Within ML-rVV10, tetragonal BiLiF4 [I41/a] is found to have a ΔHf of -2.78 eV per atom.
R-3m AgScO2(0001) on Cmcm InPO4(010) was studied in ML-r2SCAN+rVV10 with HSE06 band edges, where its Ev(AgScO2) - Ev(InPO4) equals 2.91 eV.
the monoclinic SrSiN2 (110) surface [C2/c] was studied in ML-r2SCAN meta-GGA, where its ionization energy equals 2.66 eV.
an In0.125Al0.375Ga0.5As0.1875Sb0.8125/Al0.375In0.625Sb heterostructure, coherently strained to (110)-oriented InAs0.625Sb0.375 was studied in ML-HSE06 with spin–orbit coupling (remark: this method failed a lab check), where its Ev(In0.125Al0.375Ga0.5As0.1875Sb0.8125) - Ev(In0.625Al0.375Sb) equals -0.10 eV.
Within ML-r2SCAN meta-GGA, the rhombohedral Ba5P2O11 (10-11) surface [R3m] (from the bulk band edges) is found to have an ionization energy of 4.16 eV.
A Se self-interstitial in monoclinic Bi2Sb3As3Se12 [Cm] was studied in ML-HSE06 hybrid DFT (remark: further charges may be stable), where its trap level Et − Ev (+/0) equals 0.37 eV.
orthorhombic Ir3LuGe2 [Imma] was studied in ML-r2SCAN meta-GGA, where its shear elastic modulus equals 93 GPa.
A dilute In dopant in hexagonal C [P63/mmc] was studied in ML-r2SCAN+rVV10, where its enthalpy of solution from the pure element equals 7.61 eV.
trigonal La2O2S(0001)/hexagonal PdTe(10-10) was studied in ML-r2SCAN+rVV10 (remark: this method failed a lab check), where its ideal work of separation equals 0.42 J m-2.
the orthorhombic Rh7La2P4 (100) surface [Pmn21] was studied in ML-r2SCAN meta-GGA, where its γ_surf equals 1.49 J m-2.
Within an ML model of the study of a defect (r2SCAN, against HSE06's band edges), interstitial H in GdNbO4 [Pnna] (remark: further charges may be stable) is found to have a defect formation energy at mid-gap under the most favorable growth conditions of 0.40 eV.
BaAg2GeAs [I4mm] was studied in ML-r2SCAN meta-GGA, where its K0 equals 63 GPa.